Pd₂Rh₅Mn (I4/mmm)
functional: ML-DFT (r2SCAN)
Drude plasma frequency: 4.89 eV

Ir₅Mn₃ (Cmmm)
functional: ML-DFT (r2SCAN)
Drude plasma frequency: 4.17 eV

Sr4ReOTe (Cmcm)
functional: ML-r2SCAN+rVV10
Drude plasma frequency: 2.02 eV

AlZnIn4Ga2 (P-3m1)
functional: ML-DFT (r2SCAN)
Drude plasma frequency: 8.26 eV

Ir₅Co₂Zn₉Zr (P4/nmm)
functional: ML-DFT (r2SCAN)
Drude plasma frequency: 3.45 eV

Ga₇Mn₈Sc₂₄Li (F-43m)
functional: ML-DFT (r2SCAN)
Drude plasma frequency: 0.99 eV

Ir₂LaSi₂ (P4₂/mcm)
functional: ML-DFT (r2SCAN)
Drude plasma frequency: 3.95 eV

Cd₃TeO₅ (Immm)
functional: ML-DFT (r2SCAN)
Drude plasma frequency: 1.54 eV

Hf11Al2BSe3S16 (R3m)
functional: ML-DFT (r2SCAN)
Drude plasma frequency: 1.76 eV

Ag₃Pd₇ (C2/m)
functional: ML-DFT (r2SCAN)
Drude plasma frequency: 4.76 eV

Sc5V2Fe3P5 (P-62m)
functional: ML-DFT (r2SCAN)
Drude plasma frequency: 1.56 eV

Fe₆YGe₆ (Immm)
functional: ML-DFT (r2SCAN)
Drude plasma frequency: 2.00 eV